Estimates, from a fitted model

For each compound: ML-estimated refractive index; ML-estimated bulk modulus [GPa]; ML-estimated Debye temperature Θ_D [K]; ML-estimated temperature of fusion [K]
HAs(SO4)2 | 1.62 21 288 504
CaH4SeO6 | 1.56 40 357 712
potassium platinum sulfide K8PtS6 | 1.93 24 223 1053
Ge0.9Si0.1O2 | 1.73 63 415 1329
RuS0.98Se0.98 | 3.88 170 456 1737
manganese cadmium telluride Mn0.37Cd0.63Te | 2.77 37 157 1173
Eu2GeO4 | 1.97 90 332 1788
Ga2S0.1O2.9 | 1.94 180 545 1850
iron gallium nitride Fe2GaN3 [P6_3mc] | 3.51 160 514 1640
Ba3CdSi2O8 [P2_1/c] | 1.81 90 356 1858
Zn0.91Cu0.008Mg0.032Mn0.03Fe0.04Al1.99O4 | 1.77 210 732 2041
samarium lutetium oxide SmLuO3 | 2.06 160 396 2514
RbBe2AuO3F2 | 1.67 43 289 1125
rhenium cobalt lead oxide Re2CoPbO9 | 2.12 48 245 1082
NaI0.2Cl0.8 | 1.60 22 254 1005
LiBaAsO4 | 1.70 63 361 1496
Rb3Bi2I6Cl3 [P-3m1] | 2.32 14 121 785
PrSF5 | 1.49 37 271 759
Na3Li2.95K0.05Al2F12 | 1.34 54 488 1018
Ag2FeAs2H2O6 | 2.01 50 258 751
Ca0.2Sr0.8MgC2O6 | 1.64 90 499 1287
CrPbS4 | 3.44 40 223 1087
lithium cerium selenide Li8CeSe6 | 2.22 38 302 1302
cesium sodium aluminum chloride Cs2NaAlCl6 | 1.63 22 204 809
Pd(NO3)2 [Pbca] | 1.80 22 246 504
Ba2SnF8 | 1.49 45 274 1209
LiGa(CO)4 | 1.67 37 353 877